Machine-learning estimates for possibly hypothetical materials (not first-principles results)

(100)-oriented CoNi2Ga2Ge surface (Ama2)
functional: ML-r2SCAN
work function: 4.65 eV